Estimates for ideal, clean interfaces

With ML-estimated r2SCAN+rVV10, we obtain for a HfRu(110) (Pm$\bar{3}$m)/Nb$_5$B$_6$(010) (Cmmm) stack a work of separation per unit area of 4.65 J/m2.
Calculations on a Ti$_2$GaC(0001) (P6$_3$/mmc)/CdS(0001)A (P6$_3$mc) stack with ML-estimated r2SCAN+rVV10 (remark: this method failed a lab check: work of separation) yield a work of separation per unit area of 3.78 J/m2.
Calculations on Pm-3m KMgH3(100) on P-43m Cu3TaS4(100) with ML-estimated r2SCAN+rVV10 yield a work of separation per unit area of 0.76 J/m2.
Calculations on an YH$_2$(110) (Fm$\bar{3}$m)/Ca$_2$GeO$_4$(010) (Pnma) stack with ML-estimated r2SCAN+rVV10 (remark: this method failed a lab check: work of separation) yield a work of separation per unit area of 1.49 J/m2.
Calculations on a Ba(110)/La$_2$SiO$_5$(100) (X1 oxyorthosilicate type) stack with ML-estimated r2SCAN+rVV10 (remark: this method failed a lab check: a work of adhesion's change between two substrates) yield an interface separation energy of 0.8 J/m2.
With ML-estimated r2SCAN+rVV10, we obtain for a Ti(0001) (P6$_3$/mmc)/GaSb(111)A (F$\bar{4}$3m) stack (remark: this method failed a lab check: work of separation) a work of separation per unit area of 2.61 J/m2.
With ML-estimated r2SCAN+rVV10, we obtain for a RuAl(110)/InTaO$_4$(010) (wolframite type) stack (remark: this method failed a lab check: a work of adhesion's change between two substrates) an interface separation energy of 1.96 J/m2.
Calculations on a Nb$_2$GaC(0001) (P6$_3$/mmc)/W$_2$B(001) (I4/mcm) stack with ML-estimated r2SCAN+rVV10 yield a work of separation per unit area of 5.71 J/m2.
Calculations on a Na(100) (Im$\bar{3}$m)/Rb$_2$S$_3$(100) (Cmc2$_1$) stack with ML-estimated r2SCAN+rVV10 (remark: this method failed a lab check: work of separation) yield a work of separation per unit area of 1.22 J/m2.
With ML-estimated r2SCAN+rVV10, we obtain for a GaAsO$_4$(01$\bar{1}$2) (P3$_1$21)/SiO$_2$(100) (P4$_1$2$_1$2) stack a work of separation per unit area of 2.62 J/m2.
Calculations on Pm-3m Ba3SnO(100) on Pnma CaSnO3(010) with ML-estimated r2SCAN+rVV10 (remark: this method failed a lab check: work of separation) yield a work of separation per unit area of 2.59 J/m2.
Calculations on an AlNbO$_4$(001) (C2/m)/CuGaS$_2$(101) (I$\bar{4}$2d) stack with ML-estimated r2SCAN+rVV10 yield a work of separation per unit area of 0.37 J/m2.
With ML-estimated r2SCAN+rVV10, we obtain for a FeP$_2$(001) (Pnnm)/BiGaO$_3$(001) (Pcca) stack a work of separation per unit area of 1.45 J/m2.
With ML-estimated r2SCAN+rVV10, we obtain for P63mc CuI(10-10) on C2/m CuNbO3(110) a work of separation per unit area of 0.45 J/m2.
Calculations on P-3m1 Sb2Te(0001) on P6/mmm LaCu2(10-11) with ML-estimated r2SCAN+rVV10 yield a work of separation per unit area of 1.76 J/m2.
With ML-estimated r2SCAN+rVV10, we obtain for a MnPt(101) (P4/mmm)/Co$_2$FeAl(100) (Fm$\bar{3}$m) stack a work of separation per unit area of 3.94 J/m2.
With ML-estimated r2SCAN+rVV10, we obtain for a BaNb$_4$O$_6$(100) (P4/mmm)/Pd$_3$Sn(100) (Pm$\bar{3}$m) stack a work of separation per unit area of 3.36 J/m2.
Calculations on P4/nmm CaHI(001) on Pm-3m TlBr(110) with ML-estimated r2SCAN+rVV10 yield a work of separation per unit area of 0.22 J/m2.
Calculations on an Al(001)/SrSnO$_3$(001) (orthorhombic perovskite type) stack with ML-estimated r2SCAN+rVV10 (remark: this method failed a lab check: a work of adhesion's change between two substrates) yield an interface separation energy of 2.47 J/m2.
With ML-estimated r2SCAN+rVV10, we obtain for a Cu$_2$SiS$_3$(010) (Cc)/Cu$_2$HgSiTe$_4$(001) (I$\bar{4}$2m) stack a work of separation per unit area of 0.37 J/m2.
With ML-estimated r2SCAN+rVV10, we obtain for a Li$_2$S(110) (Fm$\bar{3}$m)/AgAuF$_4$(110) (I4/mcm) stack a work of separation per unit area of 0.91 J/m2.
Calculations on a NdCd(110) (Pm$\bar{3}$m)/B$_6$O(0001) (R$\bar{3}$m) stack with ML-estimated r2SCAN+rVV10 (remark: this method failed a lab check: work of separation) yield a work of separation per unit area of 2.86 J/m2.
With ML-estimated r2SCAN+rVV10, we obtain for a NiGe(001) (Pnma)/AlGaN$_2$(100) (Pmc2$_1$) [wurtzite (11-20)] stack (remark: this method failed a lab check: work of separation) a work of separation per unit area of 1.98 J/m2.
With ML-estimated r2SCAN+rVV10, we obtain for Au(111) on TaN-ended Ta2N(−12−11) (ε-Fe2N structure) (remark: this method has passed no lab check, and failed one on pairs that react) an interface separation energy of 3.11 J/m2.